Machine-learning estimates, not calculations

Compound, Space group, System, Functional, Remark, Result
3C-SiC, F-43m, single Cl interstitial paired with Na at an interstitial site at nearest-neighbour distance, ML-HSE06, shallow levels aren't counted, ε(+2/0) above the valence band maximum 1.58 eV
monoclinic HfO2, -, F_O substitutional defect in the first coordination shell of Li at a site normally held by Hf, ML-estimated HSE06, -, pair binding energy at total charge +1 0.63 eV
m-ZrO2, -, first-neighbour pair formed by Al on the Zr sublattice and Re on the Zr sublattice, ML-estimated HSE06, shallow levels aren't counted, transition level below conduction band (-1/-2) 0.31 eV
β-Si3N4, -, Sc on the Si site beside Mg replacing a Si atom, ML-HSE06, shallow levels aren't counted, ε(0/-1) referenced to the valence band edge 0.83 eV
hexagonal La2O3, P-3m1, Cl on O's site next to interstitial H, ML-predicted HSE06, shallow levels aren't counted, transition level above valence band (-1/-2) 5.17 eV
α-Al2O3, R-3c, Be on Al's site next to interstitial O, ML-HSE06, -, fixed-charge binding energy for Be_Al(+1) + O_i(+1) → Be_Al–O_i(+2) 1.21 eV
β-Ga2O3, -, substitutional N on the O site and Al on the Ga sublattice side by side, ML-predicted HSE06, -, binding energy (positive if they attract) (Al_Ga(0) + N_O(+4) → Al_Ga–N_O(+4)) -0.55 eV
wurtzite AlN, -, Te on N's site next to Zn on Al's site, estimated HSE06, shallow levels aren't counted, transition level above valence band (+2/+1) 1.01 eV